| compound | symmetry | functional | predicted band gap [eV] |
|---|---|---|---|
| NaSrBiSe3 | P21/m | ML-r2SCAN+rVV10 | 1.84 |